# Values estimated by a neural network for known or invented materials

Q: What does ML-r²SCAN with hybrid band edges give for the a-Ca$_{0.8}$Si$_{0.2}$O$_{1.2}$–Ge interface (remark: a learned potential made the glass; this method failed a lab check)?
A: The ΔE$_c$ (Ca$_{0.8}$Si$_{0.2}$O$_{1.2}$ relative to Ge) is 2.6 eV.

Q: What does ML-r²SCAN with hybrid band edges give for the a-N$_{0.7}$Ga$_{0.3}$O$_{1.5}$–GaN interface (remark: a learned potential made the glass; this method failed a lab check)?
A: The ΔE$_c$ (N$_{0.7}$Ga$_{0.3}$O$_{1.5}$ relative to GaN) is 2.3 eV.

Task: estimate the ML-r²SCAN with hybrid band edges result for the a-ErYO$_3$–4H-SiC interface (remark: a learned potential made the glass; this method failed a lab check; 4f levels left out).
Answer: ΔE$_c$ (ErYO$_3$ relative to 4H-SiC) -0.1 eV

Task: estimate the ML-r²SCAN with hybrid band edges result for amorphous Ti0.9Mg0.1O1.9 on GaAs (remark: a learned potential made the glass; this method failed a lab check).
Answer: ΔE$_c$ (Ti$_{0.9}$Mg$_{0.1}$O$_{1.9}$ relative to GaAs) 0.7 eV

Q: What does ML-r²SCAN with hybrid band edges give for the a-NGaO$_4$–Ga$_2$AsP interface (remark: a learned potential made the glass; this method failed a lab check)?
A: The ΔE$_c$ (NGaO$_4$ relative to Ga$_2$AsP) is 1.3 eV.

Task: estimate the ML-r²SCAN with hybrid band edges result for the a-Ti$_{0.6}$Ge$_{0.4}$O$_{1.6}$–4H-SiC interface (remark: a learned potential made the glass; this method failed a lab check).
Answer: ΔE$_c$ (Ti$_{0.6}$Ge$_{0.4}$O$_{1.6}$ relative to 4H-SiC) 0.2 eV

Q: What does ML-r²SCAN with hybrid band edges give for amorphous Si0.8Mg0.2O1.8 on GaN (remark: a learned potential made the glass; this method failed a lab check)?
A: The ΔE$_c$ (Si$_{0.8}$Mg$_{0.2}$O$_{1.8}$ relative to GaN) is 3.7 eV.

Task: estimate the ML-r²SCAN with hybrid band edges result for the a-Lu$_{0.8}$Ge$_{0.2}$O$_{0.97}$N$_{0.42}$–GaN interface (remark: a learned potential made the glass; this method failed a lab check).
Answer: ΔE$_c$ (Lu$_{0.8}$Ge$_{0.2}$O$_{0.97}$N$_{0.42}$ relative to GaN) 0.9 eV

Q: What does ML-r²SCAN with hybrid band edges give for the a-P$_{0.8}$Mg$_{0.2}$O$_{2.2}$–1L-MoS$_2$ interface (remark: a learned potential made the glass; this method failed a lab check)?
A: The ΔE$_c$ (P$_{0.8}$Mg$_{0.2}$O$_{2.2}$ relative to MoS$_2$) is 3.0 eV.

Task: estimate the ML-r²SCAN with hybrid band edges result for the a-TiZrO$_4$–1L-MoS$_2$ interface (remark: a learned potential made the glass; this method failed a lab check).
Answer: ΔE$_c$ (TiZrO$_4$ relative to MoS$_2$) 1.0 eV

Q: What does ML-r²SCAN with hybrid band edges give for amorphous CaTiO3 on InAs (remark: a learned potential made the glass; this method failed a lab check)?
A: The ΔE$_c$ (CaTiO$_3$ relative to InAs) is 3.0 eV.

Task: estimate the ML-r²SCAN with hybrid band edges result for the a-Si$_2$P$_2$O$_7$–GaN interface (remark: a learned potential made the glass; this method failed a lab check).
Answer: ΔE$_c$ (Si$_2$P$_2$O$_7$ relative to GaN) 4.5 eV

Task: estimate the ML-r²SCAN with hybrid band edges result for the a-Ca$_{0.5}$Ta$_{0.5}$O$_{1.5}$N$_{0.17}$–Si interface (remark: a learned potential made the glass; this method failed a lab check).
Answer: ΔE$_c$ (Ca$_{0.5}$Ta$_{0.5}$O$_{1.5}$N$_{0.17}$ relative to Si) 1.2 eV

Q: What does ML-r²SCAN with hybrid band edges give for amorphous Ti0.6Al0.4O1.31N0.33 on GaN (remark: a learned potential made the glass; this method failed a lab check)?
A: The ΔE$_c$ (Ti$_{0.6}$Al$_{0.4}$O$_{1.31}$N$_{0.33}$ relative to GaN) is 0.7 eV.

Task: estimate the ML-r²SCAN with hybrid band edges result for the a-Pr$_{0.7}$Nb$_{0.3}$O$_{1.8}$–1L-MoS$_2$ interface (remark: a learned potential made the glass; this method failed a lab check; 4f levels left out).
Answer: ΔE$_c$ (Pr$_{0.7}$Nb$_{0.3}$O$_{1.8}$ relative to MoS$_2$) 3.0 eV

Q: What does ML-r²SCAN with hybrid band edges give for amorphous Ta0.6Dy0.4O2.1 on Si (remark: a learned potential made the glass; this method failed a lab check; 4f levels left out)?
A: The ΔE$_c$ (Ta$_{0.6}$Dy$_{0.4}$O$_{2.1}$ relative to Si) is 1.0 eV.

Task: estimate the ML-r²SCAN with hybrid band edges result for the a-Al$_{0.7}$Y$_{0.3}$O$_{1.09}$N$_{0.27}$–Si interface (remark: a learned potential made the glass; this method failed a lab check).
Answer: ΔE$_c$ (Al$_{0.7}$Y$_{0.3}$O$_{1.09}$N$_{0.27}$ relative to Si) 1.4 eV

Task: estimate the ML-r²SCAN with hybrid band edges result for amorphous La0.8Zn0.2O1.4 on 4H-SiC (remark: a learned potential made the glass; this method failed a lab check).
Answer: ΔE$_c$ (La$_{0.8}$Zn$_{0.2}$O$_{1.4}$ relative to 4H-SiC) -0.1 eV

Q: What does ML-r²SCAN with hybrid band edges give for the a-Nd$_{0.9}$In$_{0.1}$O$_{1.5}$–Si interface (remark: a learned potential made the glass; this method failed a lab check; 4f levels left out)?
A: The ΔE$_c$ (Nd$_{0.9}$In$_{0.1}$O$_{1.5}$ relative to Si) is 1.4 eV.

Q: What does ML-r²SCAN with hybrid band edges give for the a-Zr$_{0.7}$La$_{0.3}$O$_{1.85}$–SiGe interface (remark: a learned potential made the glass; this method failed a lab check)?
A: The ΔE$_c$ (Zr$_{0.7}$La$_{0.3}$O$_{1.85}$ relative to SiGe) is 1.9 eV.

Task: estimate the ML-r²SCAN with hybrid band edges result for the a-SiO$_{0.44}$N$_{1.04}$–Si$_3$Ge interface (remark: a learned potential made the glass; this method failed a lab check).
Answer: ΔE$_c$ (Si$_1$O$_{0.44}$N$_{1.04}$ relative to Si$_3$Ge) 2.3 eV

Q: What does ML-r²SCAN with hybrid band edges give for the a-Sc$_{0.9}$Mg$_{0.1}$O$_{1.45}$–GaN interface (remark: a learned potential made the glass; this method failed a lab check)?
A: The ΔE$_c$ (Sc$_{0.9}$Mg$_{0.1}$O$_{1.45}$ relative to GaN) is 1.7 eV.

Task: estimate the ML-r²SCAN with hybrid band edges result for the a-In$_{0.8}$Hf$_{0.2}$O$_{1.6}$–4H-SiC interface (remark: a learned potential made the glass; this method failed a lab check).
Answer: ΔE$_c$ (In$_{0.8}$Hf$_{0.2}$O$_{1.6}$ relative to 4H-SiC) -1.8 eV

Q: What does ML-r²SCAN with hybrid band edges give for the a-SmTaO$_4$–4H-SiC interface (remark: a learned potential made the glass; this method failed a lab check; 4f levels left out)?
A: The ΔE$_c$ (SmTaO$_4$ relative to 4H-SiC) is 0.3 eV.